Estimates, from a fitted model

Students should remember that NiNb$_{2}$S$_{5}$ has an ML-estimated electronic dielectric constant of 23.4.